Estimated by a model fitted to DFT

Task: estimate the ML-predicted r²SCAN+rVV10 result for Cu3Ge(100) (Pmmn) on Hf3AlN(021) (Cmcm).
Answer: work of interfacial separation 3.42 J/m^2

Task: estimate the ML-predicted r²SCAN+rVV10 result for Y2C(0001) (R-3m) on Ni2Ge(100) (Pnma).
Answer: work of interfacial separation 2.99 J/m^2

Q: What does ML-predicted r²SCAN+rVV10 give for a film of CoAl(110) on rock salt-structured TaN(110) (remark: this method has passed no lab check, and failed one on pairs that react)?
A: The work of separation (WoS) is 3.65 J/m^2.

Task: estimate the ML-predicted r²SCAN+rVV10 result for Co(100) (Fm-3m) on VH2(111) (Fm-3m).
Answer: work of interfacial separation 3.94 J/m^2

Task: estimate the ML-predicted r²SCAN+rVV10 result for Pb(111) (Fm-3m) on Na(100) (Im-3m).
Answer: work of interfacial separation 0.74 J/m^2

Q: What does ML-predicted r²SCAN+rVV10 give for ZrB12(100) (Fm-3m) on Ag(100) (Fm-3m)?
A: The work of interfacial separation is 1.96 J/m^2.

Task: estimate the ML-predicted r²SCAN+rVV10 result for YH2(110) (Fm-3m) on Ca2GeO4(010) (Pnma) (remark: this method failed a lab check: work of separation).
Answer: work of interfacial separation 1.49 J/m^2

Task: estimate the ML-predicted r²SCAN+rVV10 result for a film of Cu(001) on SrMoO3(110) (remark: this method has passed no lab check, and failed one on pairs that react).
Answer: work of separation (WoS) 1.46 J/m^2

Task: estimate the ML-predicted r²SCAN+rVV10 result for PtSb(10-11) (P63/mmc) on ZrSiSe(001) (P4/nmm).
Answer: work of interfacial separation 0.8 J/m^2

Task: estimate the ML-predicted r²SCAN+rVV10 result for AuSn4(110) (Ccce) on V3B4(110) (Immm).
Answer: work of interfacial separation 2.4 J/m^2

Task: estimate the ML-predicted r²SCAN+rVV10 result for PdHg(111) (P4/mmm) on SiC(100) (F-43m) (remark: this method failed a lab check: work of separation).
Answer: work of interfacial separation 3.8 J/m^2

Q: What does ML-predicted r²SCAN+rVV10 give for Ta(100) (Im-3m) on SrF2(110) (Fm-3m) (remark: this method failed a lab check: work of separation)?
A: The work of interfacial separation is 0.72 J/m^2.